Machine-learning estimates, not calculations

Task: estimate the ML-predicted r2SCAN+rVV10 result for Tm(10-11) on top of Mo2C(101).
Answer: work of separation 4 J/m²

Task: estimate the ML-predicted r2SCAN+rVV10 result for Fe3O4(110) on top of AlO2H(100) (remark: this method failed a lab check: work of separation).
Answer: work of separation 1.72 J/m²

Task: estimate the ML-predicted r2SCAN+rVV10 result for Pb(111) deposited on FeB-structured TiSi(001) (remark: this method has passed no lab check, and failed one on pairs that react).
Answer: work of separation 1.41 J/m²

Task: estimate the ML-predicted r2SCAN+rVV10 result for TiAl(101) on Bi2O3(010) (bismite structure) (remark: this method failed a lab check: a work of adhesion's change between two substrates).
Answer: work of separation 1.7 J/m²

Q: What does ML-predicted r2SCAN+rVV10 give for cubic GaN(100) on top of Ba2PbO4(110)?
A: The work of separation is 2.7 J/m².

Task: estimate the ML-predicted r2SCAN+rVV10 result for NdPt2(100) on top of LaGa2(0001).
Answer: work of separation 2.97 J/m²

Q: What does ML-predicted r2SCAN+rVV10 give for ThN(100) on top of PdS(110) (remark: this method failed a lab check: work of separation)?
A: The work of separation is 2.45 J/m².

Q: What does ML-predicted r2SCAN+rVV10 give for Cu2SnTe3(010) on top of CaB2O4(001) (remark: this method failed a lab check: work of separation)?
A: The work of separation is 0.26 J/m².